ML-HSE predicts that AlVO₄ (P6₂22) has a birefringence of 0.011.
ML-HSE predicts that Sr₃Al₂ZrO₈ (P-3m1) has a birefringence of 0.045.
ML-r2SCAN+U, of the electrons alone, at long wavelengths gives MoW₃O₁₂ (Pmmm) a birefringence of 0.256.
ML-r²SCAN predicts that Y₄NSe₃Cl₃ (P6₃mc) has a birefringence of 0.102.
ML-r2SCANh, of the electrons alone, at long wavelengths gives MgCd₂Ge₄Te₆S (Cm) a birefringence of 0.540.
ML-HSE predicts that MgAs₄O₁₀ (Amm2) has a birefringence of 0.133.
ML-HSE06, of the electrons alone, at long wavelengths gives Sr₂AlPN₄ (I-4) a birefringence of 0.033.
ML-r2SCAN, of the electrons alone, at long wavelengths gives KLuF4 (P4/nbm) a birefringence of 0.022.
ML-HSE predicts that Ba₂Sr₃CaS₆ (C2/m) has a birefringence of 0.004.
ML-HSE gives CsAlBr₄ (Pnma) a birefringence of 0.012.
ML-HSE predicts that CuAsO₃F (P-1) has a birefringence of 0.160.
ML-HSE predicts that LiLa₁₂Sn₂VO₂₄ (R3) has a birefringence of 0.023.
ML-HSE06, of the electrons alone, at long wavelengths predicts that K6Rb4Mn2Sn3O15 (P-3m1) has a birefringence of 0.108.
ML-HSE gives Sr3Ca2Sn5O10 (C2/c) a birefringence of 0.159.
ML-HSE gives Co₃Sb₄O₆F₆ (I-43m) a birefringence of 0.005.
ML-r2SCAN and r2SCAN+rVV10 gives FeIn3Al8Sb12 (P1) a birefringence of 0.033.
ML-r²SCAN gives CoSbO₄ (Cmmm) a birefringence of 0.275.
ML-HSE predicts that La2NBr3 (Ibam) has a birefringence of 0.074.
ML-r²SCAN predicts that CaMgO₂ (Fd-3m) has a birefringence of 0.000.
ML-HSE06, of the electrons alone, at long wavelengths predicts that LuAlSe₃ (C2/m) has a birefringence of 0.134.
ML-PBEsol+U, on the structure from r2SCAN+rVV10, of the electrons alone, at long wavelengths gives Sr₂FeSbS₅ (Pnma) a birefringence of 0.195.
ML-HSE predicts that Mg2CdCu2Ni4F18 (P-1) has a birefringence of 0.033.
ML-r2SCAN, of the electrons alone, at long wavelengths predicts that ZrSi₆As (P6₃mc) has a birefringence of 0.228.
ML-HSE gives KLiB₁₂H₁₂ (P2₁/c) a birefringence of 0.018.